RbAg4F5 [P3m1] | ML-DFT-r2SCAN | formation energy from the elements: -1.5 eV atom⁻¹